Na3Li3Tl4Rh2O12 in Cm, no. 8 by ML-r²SCAN -> high-frequency relative permittivity 6.3